At the ML model of a dielectric-dependent hybrid + SOC level, Ba0.5Pb0.5SnO3/AgNb0.25Sb0.75O3 on KTaO3(001) (remark: this method failed a lab check) shows a ΔEc (AgNb0.25Sb0.75O3 relative to Ba0.5Pb0.5SnO3) of -0.96 eV.

According to ML-DFT (r2SCAN), a (011)-oriented RbAgNb2Si4O14 surface (P21) has an ionization potential (IP) of 5.82 eV.

At the ML-r²SCAN+rVV10 level, rhombohedral KErTe2(11-20) deposited on cubic RuGe(100) (remark: this method failed a lab check) shows a work of separation W_sep of 1.34 J m-2.

According to an ML model of a dielectric-dependent hybrid + SOC, the Ca0.5Sr0.5ZrO3–SrSnO3 heterointerface, pseudomorphic on PrScO3(001) (remark: this method failed a lab check) has a ΔEc (SrSnO3 relative to Sr0.5Ca0.5ZrO3) of -1.83 eV.

According to ML-r²SCAN+rVV10, Ga3GeSbAs2 (Pmn21) has a conduction-band effective mass of 0.082 m_0.

At the ML-r²SCAN+rVV10 with HSE06 band edges level, Mo(110) on TiO2-ended BaTiO3(001) (cubic perovskite structure) shows an electron barrier height of -0.02 eV.

According to ML-r²SCAN+rVV10, amorphous Si0.5Y0.19Sr0.17Al0.14O1.665 (remark: a learned potential made the glass) has a dens. of 3.43 g/cc.

At the ML model of a dielectric-dependent hybrid + SOC level, the Ba0.5Sr0.5Hf0.5Sn0.5O3–Ca0.5Ba0.5ZrO3 heterointerface, pseudomorphic on BaTiO3(001) (remark: this method failed a lab check) shows a ΔEc (Ba0.5Ca0.5ZrO3 relative to Ba0.5Sr0.5Hf0.5Sn0.5O3) of -1.12 eV.

According to ML-r²SCAN+U, Sr2MnWO6 (Fm-3m) (remark: without LO-TO splitting) has a highest-frequency Γ mode without LO–TO splitting of 855 cm⁻¹.

At the ML-DFT (r2SCAN) level, a neutral O vacancy in CaTi2O5 (Cmcm) (O-rich) shows an E_f of 5.30 eV.

According to ML-r²SCAN+rVV10, cubic Fe(110) deposited on orthorhombic CsS(101) (remark: this method failed a lab check) has a work of separation W_sep of 1.38 J m-2.

At the ML-DFT (r2SCAN) level, a-SiO2 covered by Pt (remark: a learned potential made the glass) shows an ideal work of separation with unrelaxed surfaces of 0.38 J m-2.

According to ML-r²SCAN+rVV10, In3Sn2AsS7 (C2/c) (remark: without LO-TO splitting) has a highest-frequency Γ mode without LO–TO splitting of 325 cm⁻¹.

According to ML-DFT (r2SCAN), (Tb,Ti)Ox-inserted amorphous SiO2/HfO2 (inserted cations: 50% Tb, 50% Ti) (remark: a learned potential made the glass; this method failed a lab check; the HfO2 is largely crystalline) has a shift in threshold voltage of -0.205 V.

At the ML-DFT (r2SCAN) level, Ba3MgGeAs4 (Pnna) shows a hole effective mass of 0.80 m_0.

According to ML-DFT (r2SCAN), CrMn2As4 (C2/m) has an enthalpy of formation of -0.32 eV per atom.

At the ML model of a dielectric-dependent hybrid + SOC level, the Sr0.5Ba0.5TiO3–BaTiO3 heterointerface, pseudomorphic on BaTiO3(001) (remark: this method failed a lab check) shows a ΔEc (BaTiO3 relative to Ba0.5Sr0.5TiO3) of -0.06 eV.

According to ML-r²SCAN+rVV10, amorphous Ba27Se55Sb18 (remark: a learned potential made the glass) has a Young modulus of 24.8 GPa.

At the ML-r²SCAN+rVV10 with HSE06 band edges level, Ru(0001)/1L-SnS (remark: this method failed a lab check) shows an electron barrier height of 0.82 eV.

At the ML-r²SCAN+rVV10 with HSE06 band edges level, a cubic TiN(100)/cubic CsH(100) Schottky contact (remark: this method failed a lab check) shows an electron barrier height of 0.16 eV.

According to ML-DFT (r2SCAN), F-doped Co at 600 K has a segregation free energy at grain boundaries (ΔF_seg) of -1.29 eV.

According to ML-DD-RSH-CAM, Se on As's site in AgGeAsSe3 (Cc) (remark: further charges may be stable) has a (+/0) CTL above the VBM of 0.50 eV.

At the ML-r²SCAN with HSE06 band edges level, a vacant Mg site (Va_Mg) in Na2Mg3P3 (C2/m) (at the chemical potential limit most favorable to the defect) (remark: further charges may be stable) shows a midgap formation energy of 1.32 eV.

According to ML-DFT (r2SCAN), La8Au2C (P42/mmc) has a Drude plasma frequency of 2.28 eV.